Neural-network predictions for real and hypothetical materials:

[ML-r²SCAN+rVV10 with HSE06 band edges] single-layer PbI2/RuO2(110) (remark: this method failed a lab check): n-type SBH = 1.17 eV
[ML-r²SCAN+rVV10] AgCl(100)/NbRuSb(100) (remark: this method failed a lab check): work of separation W_sep = 1.61 J/m^2
[ML-r²SCAN with HSE06 band edges] Ge2O6Si [C2/c], chlorine substitutional on oxygen (remark: further charges may be stable): (1+/0) level relative to the valence band maximum = 3.82 eV
[ML-r²SCAN+rVV10 with HSE06 band edges] ordered Mg0.75Zn0.25Te [P-43m], hydrogen in an interstitial position, optimal growth conditions for forming the defect (remark: further charges may be stable): formation energy (E_F = E_g/2) = 1.92 eV
[ML-r²SCAN] AsCaCdLaMgS3 [R-3m]: effective mass of electrons = 0.48 m0
[ML-r²SCAN+rVV10] Ba3Sb3Sc [P21/c], temperature: 300: lattice contribution to the thermal conductivity at 300 K (directional average, single isotope per element, r2SCAN + BTE) = 0.75 W/(m·K)
[an ML model of a dielectric-dependent hybrid+SOC] Ba0.5Pb0.5TiO3/PbTiO3 on KNbO3(001) (remark: this method failed a lab check): conduction-band edge of the second layer above that of the first layer = 0.08 eV
[ML-HSE06+SOC] Zn0.1875Cd0.8125Se/Al0.8125Ga0.1875Sb on Zn0.125Cd0.875Se(001) (remark: this method failed a lab check): valence-band edge of the first layer above that of the second layer = -1.28 eV
[ML-r²SCAN+rVV10] BBiPt3 [C2/m], (201)-oriented surface: E_vac − E_F = 4.60 eV
[an ML model of the study of a defect (r²SCAN, against HSE06's band edges, with one trapped carrier's self-interaction removed)] BeCs2Te4Zn2 [Ibam], lithium substitutional on zinc (remark: further charges may be stable): defect formation energy for a midgap Fermi level, minimized over the allowed atomic chemical potentials = -0.50 eV
[ML-r²SCAN] O12Si3TiZn4 [R3c]: high-frequency dielectric constant ε_∞ (r2SCAN) = 3.48
[ML-r²SCAN with HSE06 band edges] Er3GaS6 [Cmc21], S on Er's site, in the growth that favours it most (remark: further charges may be stable): formation energy (E_F = E_g/2) = 1.65 eV
[ML-r²SCAN] Na2O3Zr [Fddd], (010)-oriented surface, from the bulk band edges: valence band maximum below the vacuum level = 5.28 eV
[ML-r²SCAN] Na2O2 [Cmce]: effective hole mass = 4.6 m0
[ML-HSE] ordered Cs2In1.5Al0.5SiP4 [C2]: predicted E_gap = 2.21 eV
[ML-r²SCAN+rVV10] Y4SnGeTe2 [I-4m2]: ω_p = 1.64 eV